Crystal, Space group, System, Theory, Remark, Result
(011) AgCdBr3 surface, P2_1, -, ML-r2SCAN+D4, -, E_surf 0.2 J/m²
Ge12P48Se22Te18 glass, -, -, ML-r2SCAN with HSE06's shift, a learned potential made the glass; this method failed a lab check, estimated optical band gap (Tauc) 0.9 eV
RbZn2O2, P-1, -, ML-HSE06, -, estimated band-gap energy 1.9 eV
Ca5ZnO6, P4/mmm, (102) surface, ML-r2SCAN, -, E_surf 0.8 J/m²
bilayer AgTe, -, -, ML-r2SCAN+rVV10, this method failed a lab check, work of adhesion 0.37 J/m²
bilayer SnGeSe4, -, -, ML-r2SCAN+rVV10, this method failed a lab check, work of adhesion 0.26 J/m²
Al2Si3Ag2O10, P3, -, ML-r2SCAN, -, effective mass of electrons 0.6 mₑ
Y6Ni2As2Pt, P-62m, -, ML-r2SCAN, -, shear modulus 35 GPa
SiC, P63mc, Al on C's site, ML-r2SCAN, further charges may be stable, charge-state transition level (+1/0) referenced to the VBM 1.3 eV
(101) LiYVWO6 surface, P4_2/n, -, ML-r2SCAN, -, E_surf 1.2 J/m²
Ta/4H-SiC(0001), -, -, ML-r2SCAN, -, specific interface energy γi 0.9 J/m²
Fm-3m Pb(110) on P-3m1 HfS2(0001), -, -, ML-r2SCAN+rVV10 with HSE06 band edges, this method failed a lab check, Schottky barrier Φn 0.3 eV